At the ML-r2SCAN+U level, the (121) surface of Mg3VS4 (space group P2/c) (from the bulk band edges) shows a conduction band minimum below the vacuum level of 2.16 eV.
At the ML-hybrid DFT (HSE06) level, the (001) surface of Sr2Ta6O15(TeO3)2 (space group C2/m) (from the bulk band edges) shows a conduction band minimum below the vacuum level of 2.39 eV.